Surrogate-model predictions

Compound  Symmetry  System  Functional  Migration barrier [eV]
La2O3  P-3m1  Te migration by the interstitial mechanism, hexagonal, charge 0  estimated DFT (r2SCAN)  0.68
ZrO2  P42/nmc  Mo migration by the interstitial mechanism, tetragonal, charge +2  ML-DFT (r2SCAN)  1.85
Ga2O3  C2/m  Ba migration by the interstitial mechanism, β-phase, charge +2  ML-DFT (r2SCAN)  1.07
3C-carborundum  -  migration of the O_{C}–V_{C} pair, neutral charge state  ML-estimated DFT (r2SCAN)  4.16